Values estimated by a neural network for real and hypothetical materials (not calculations):

ML-DFT-r2SCAN run on Ti2Nb3Se6 (space group R32, No. 155) finished: longitudinal speed of sound = 5.14 km/s
ML-DFT-r2SCAN run on Zn2ScPt4Sn3 (space group C2221, No. 20) finished: dielectric loss factor ε″ at 633 nm wavelength = 20.0